{"formula": "ScI2Cl", "sg": "C2/m", "xc": "ML-r²SCAN+rVV10", "mh* [m₀]": 0.99}
{"formula": "CsNaCdHgBr6", "sg": "P63/mmc", "xc": "ML-r²SCAN+U+rVV10", "mh* [m₀]": 3.13}
{"formula": "SnI4", "sg": "P21/c", "xc": "ML-r²SCAN+rVV10", "mh* [m₀]": 2.50}
{"formula": "AsClO4", "sg": "F-43m", "xc": "ML-r2SCAN", "mh* [m₀]": 4.1}
{"formula": "C16H20Mo6N6O22Zn", "sg": "P-1", "xc": "ML-r²SCAN+rVV10", "mh* [m₀]": 10.4}
{"formula": "SrBeTi2O6", "sg": "C2/c", "xc": "ML-r2SCAN", "mh* [m₀]": 3.4}
{"formula": "Sr4Sc2In7As3S13", "sg": "P21", "xc": "ML-r2SCAN", "mh* [m₀]": 1.20}
{"formula": "SrSm2CuO5", "sg": "Pnma", "xc": "ML-r2SCAN", "mh* [m₀]": 15.4}
{"formula": "SbAsO4", "sg": "P21/m", "xc": "ML-r²SCAN+rVV10", "mh* [m₀]": 1.54}
{"formula": "(NH4)2TcCl6", "sg": "Fm-3m", "xc": "ML-r²SCAN+rVV10", "mh* [m₀]": 4.0}
{"formula": "C4H8VNaO4", "sg": "C2/c", "xc": "ML-r²SCAN+rVV10", "mh* [m₀]": 13.6}
{"formula": "K2MnAs2Se6", "sg": "I4mm", "xc": "ML-r²SCAN+rVV10", "mh* [m₀]": 2.13}